Calculated results with some random noise added

zinc-blende GaAs, vacancy on the As sublattice directly beside Ga on the As sublattice by approximate HSE06 (remark: Ga_As–v_As(-3) can rearrange into a lower defect; Ga_As–v_As can rearrange into a lower defect) -> energy of the -1/-3 transition above the valence band top 0.91 eV
monoclinic HfO2, Sc on Hf's site next to W on Hf's site by approximate HSE06 -> binding energy (positive if they attract) (between neutral defects) 3.42 eV
wurtzite AlN, C atom occupying a N site next to C at a N site by approximate HSE06 -> ε(-1/-2) above the valence band maximum 2.97 eV
α-quartz SiO2, gallium in place of one silicon atom paired with interstitial potassium by approximate HSE06 (remark: the host may rearrange around Ga_Si–K_i(-2); some electrons of Ga_Si–K_i(-2) may be the host's own) -> transition level above valence band (0/-2) 6.91 eV
Hf0.5Zr0.5O2 in hafnia's polar orthorhombic form, with Hf and Zr in alternate (001) planes, substitutional Al on the Hf sublattice next to La substituting for Hf by approximate HSE06 (remark: the host may rearrange around Al_Hf–La_Hf(+2); the host may rearrange around Al_Hf–La_Hf(+1)) -> +2/+1 charge-state transition energy above the VBM 0.23 eV
c-Si, nearest-neighbor pair of Ge replacing a Si atom and an As_Si substitution by approximate HSE06 -> binding energy (Fermi level at the conduction band's bottom) 0.17 eV
3C-GaP, O_P substitution paired with a V_P vacancy by approximate HSE06 (remark: O_P–v_P(-1) can rearrange into a lower defect; the host may rearrange around O_P–v_P(-1); O_P–v_P(-2) can rearrange into a lower defect; O_P–v_P can rearrange into a lower defect) -> E(-1/-2) − E_VBM 2.56 eV
c-BN, nearest-neighbor pair of S at a N site and O at a N site by approximate HSE06 -> complex binding energy with E_F at mid-gap -0.63 eV
β-Si3N4, Hf on Si's site next to Hf on Si's site by approximate HSE06 -> binding energy for Hf_Si(0) + Hf_Si(0) → Hf_Si–Hf_Si(0) 0.14 eV
monoclinic ZrO2, complex of substitutional Ge on the Zr site and one Ge atom in place of a host Zr atom at nearest-neighbour separation by approximate HSE06 -> E(+1/0) − E_VBM 0.07 eV
SiC, interstitial He with charge 0, 4H by approximate r2SCAN -> migration energy (within the (0 0 1) plane) 2.41 eV
β-Ga2O3, complex of one Hf atom in place of a host Ga atom and a vacant Ga site at nearest-neighbour separation by approximate HSE06 (remark: Hf_Ga–v_Ga can rearrange into a lower defect; v_Ga can rearrange into a lower defect) -> neutral-state association energy 3.2 eV
crystalline InGaZnO4, with Ga and Zn ordered in rows, single O interstitial and the O_i defect on neighbouring sites by approximate HSE06 (remark: O_i–O_i(-4) may not be converged; at or just beyond a band edge in HSE06) -> transition level for -2/-4 relative to the VBM 3.51 eV
diamond, Mg on C's site next to O on C's site by approximate HSE06 -> E_C − ε(+1/0) 3.96 eV
BeO, S on interstitial sites in charge state +2, wurtzite by approximate HSE06 -> rate-limiting migration barrier (along [1 1 0]) 0.84 eV
wurtzite GaN, nearest-neighbor pair of the Ga vacancy and a Fe atom occupying a Ga site by approximate HSE06 -> transition level above valence band (-1/-2) 1.95 eV
WSe2, diffusing Mo interstitials with charge +2, bulk 2H, unpaired electrons: 4 by approximate r2SCAN (remark: r2SCAN's barrier changed by -0.13 eV from the smaller supercell to the larger, so it may not be converged in the cell's size) -> kinetic barrier to long-range diffusion (within the (0 0 1) plane) 0.89 eV
B1 MgO, nearest-neighbor pair of a H interstitial and B at a Mg site by approximate HSE06 (remark: some electrons of B_Mg(-2) may be the host's own) -> Fermi-level-dependent binding energy at the conduction band's bottom 2.83 eV
sapphire (Al2O3), V_Al vacancy beside substitutional C on the Al sublattice by approximate HSE06 -> transition level below conduction band (-1/-2) 6.22 eV
diamond-cubic Ge (Fd-3m), B replacing a Ge atom next to a B_Ge substitution by approximate HSE06 -> association energy for B_Ge(-1) + B_Ge(-1) → B_Ge–B_Ge(-2) -0.03 eV
Si2N2O (Cmc21), oxygen vacancy paired with the oxygen vacancy by approximate HSE06 -> binding energy with pair and constituents neutral -0.22 eV
Cu2O (Pn-3m), H migration by the interstitial mechanism, cuprite, charge +1 by approximate r2SCAN -> rate-limiting migration barrier (in all three dimensions) 0.59 eV
ZnO (P63mc), vanadium migration by the interstitial mechanism, wurtzite, charge +3, unpaired electrons: 2 by approximate r2SCAN meta-GGA (remark: In r2SCAN a form with the displaced host atom further from the guest, or the host further rearranged, lies up to 0.3 eV below the lowest compact form) -> energy barrier for three-dimensional migration 1.19 eV
In0.5Ga0.5As, with In and Ga in alternate (001) planes (the real alloy is mostly random), beryllium replacing a gallium atom paired with tin replacing an indium atom by approximate HSE06 (remark: Be_Ga–Sn_In(0) can rearrange into a lower defect) -> equilibrium binding energy at the conduction band's bottom 0.57 eV